TaNbN2 (space group Imm2), N migration by the vacancy mechanism, path: the easiest; ML-r2SCAN on a learned potential's paths; diffusion energy barrier: 3.7 eV
Nb3Pd on amorphous Al2O3; ML-r2SCAN (remark: a learned potential made the glass); rigid work of separation: 2.2 J/m2